Estimates for ideal, clean interfaces

| crystal | theory | remark | interfacial work of separation [J/m^2] |
|---|---|---|---|
| orthorhombic zirconium monogermanide (001) on tetragonal yttrium tetraboride (100) | ML-estimated r2SCAN+rVV10 | - | 2.88 |
| cubic zirconium carbide (100) on cubic strontium titanate (100) | ML-estimated r2SCAN+rVV10 | this method failed a lab check: work of separation | 1.62 |
| Fm-3m YP(100) on Fm-3m Ir(111) | ML-estimated r2SCAN+rVV10 | - | 2.96 |
| hexagonal zinc(10-10) on cubic NdCd(110) | ML-estimated r2SCAN+rVV10 | - | 1.86 |
| P6/mmm NdGa2(0001) on P-3m1 ZrSe2(0001) | ML-estimated r2SCAN+rVV10 | this method failed a lab check: work of separation | 1.73 |
| P63/mmc Sm(0001) on P63/mmc AuSn(10-11) | ML-estimated r2SCAN+rVV10 | - | 2.71 |
| Fm-3m NdTe(100) on R-3m Ba2NF(10-14) | ML-estimated r2SCAN+rVV10 | this method failed a lab check: work of separation | 0.78 |
| I4122 CdAs2(100) on P63mc CdS(0001)A | ML-estimated r2SCAN+rVV10 | - | 0.59 |
| cubic Ti<sub>3</sub>AlN(110) on orthorhombic scandium aluminate (001) | ML-estimated r2SCAN+rVV10 | this method failed a lab check: work of separation | 2.68 |
| monoclinic indium germanate (111) on tetragonal hafnium silicate (110) | ML-estimated r2SCAN+rVV10 | - | 1.56 |
| F-43m BP(110) on P-43m Cu3NbS4(110) | ML-estimated r2SCAN+rVV10 | - | 1.07 |
| orthorhombic AgCd<sub>2</sub>GaS<sub>4</sub>(100) on cubic cadmium oxide (100) | ML-estimated r2SCAN+rVV10 | - | 0.82 |
| Cc Cu2SiSe3(010) on Cmcm Gd3NbO7(111) | ML-estimated r2SCAN+rVV10 | - | 1.18 |
| tetragonal tin dioxide (100) on monoclinic lanthanum tantalate (100) | ML-estimated r2SCAN+rVV10 | - | 0.93 |
| AgMg(110) on Na2O(110) (antifluorite structure) | ML-estimated r2SCAN+rVV10 | this method failed a lab check: a work of adhesion's change between two substrates | 1.14 |
| titanium aluminide (101)/Co-terminated FeSi-structured cobalt monosilicide (111) | ML-estimated r2SCAN+rVV10 | this method has passed no lab check, and failed one on pairs that react | 3.53 |
| orthorhombic barium zinc oxysulfide (110) on orthorhombic calcium orthogermanate (101) | ML-estimated r2SCAN+rVV10 | - | 1.79 |
| cubic TiRu(100) on hexagonal cadmium selenide (11-20) | ML-estimated r2SCAN+rVV10 | this method failed a lab check: work of separation | 1.97 |
| cubic iron rhodium (100) on orthorhombic Ir<sub>2</sub>Si(010) | ML-estimated r2SCAN+rVV10 | - | 4.52 |
| cubic ThRh<sub>3</sub>(111) on tetragonal pentatantalum trisilicide (101) | ML-estimated r2SCAN+rVV10 | - | 4.35 |
| tetragonal NbIr(110) on cubic zinc selenide (110) | ML-estimated r2SCAN+rVV10 | this method failed a lab check: work of separation | 2 |
| cubic scandium monosulfide (100) on cubic AuZn(100) | ML-estimated r2SCAN+rVV10 | - | 1.64 |
| tetragonal Hf<sub>3</sub>Te<sub>2</sub>(001) on cubic gallium antimonide (110) | ML-estimated r2SCAN+rVV10 | this method failed a lab check: work of separation | 0.27 |
| P213 PdGa(111) on P-31m InSiTe3(0001) | ML-estimated r2SCAN+rVV10 | this method failed a lab check: work of separation | 1.33 |
| hexagonal niobium nitride (10-10) on orthorhombic aluminum tetraoxycarbide (010) | ML-estimated r2SCAN+rVV10 | this method failed a lab check: work of separation | 1.24 |
| P63/mmc Ti2InN(0001) on P-31c Ti3O(10-10) | ML-estimated r2SCAN+rVV10 | - | 3.66 |
| Im-3m Fe(110) on Im-3m Cs(100) | ML-estimated r2SCAN+rVV10 | - | 0.76 |
| cubic sodium(110) on hexagonal SrCuAs(10-10) | ML-estimated r2SCAN+rVV10 | this method failed a lab check: work of separation | 0.63 |
| cubic dititanium carbide (100) on cubic gallium nitride (100) | ML-estimated r2SCAN+rVV10 | this method failed a lab check: work of separation | 4.44 |
| rhodium(001)/boron nitride (0001) (layered boron nitride type) | ML-estimated r2SCAN+rVV10 | this method failed its lab check | 0.69 |
| tetragonal diplatinum silicide (112) on orthorhombic copper germanide (100) | ML-estimated r2SCAN+rVV10 | - | 2.57 |
| rhombohedral PtCoO<sub>2</sub>(0001) on tetragonal bismuth oxyselenide (101) | ML-estimated r2SCAN+rVV10 | this method failed a lab check: work of separation | 2.8 |